Estimates, from a fitted model

Columns: ML-estimated transverse velocity [km s⁻¹]; ML-estimated highest phonon frequency [cm⁻¹]
AgBiO2 is 1.53, 576
TlHgS2 is 1.22, 331
Ba0.92Co8.83Ni4Sn3.17 is 2.57, 279
MoPtO is 2.47, 532
KScSe2 (space group #166) is 2.61, 266
AlSiTe3 is 1.80, 537
Fe0.58Nb0.42 is 3.16, 344
Mg2Si0.44Sn0.55Sb0.0008Bi0.0092 is 3.56, 266
STaSeO is 2.11, 738
CsCo4Sb9Sn3 is 2.49, 251
F2 is 1.38, 1108
Cs2SeHgBr8 is 1.14, 234
Ir0.6Rh0.4 is 3.38, 219
Tb4Ni13C4 is 2.68, 581
Ti2BS is 4.99, 618
BaSn2Cd (space group #139) is 1.80, 147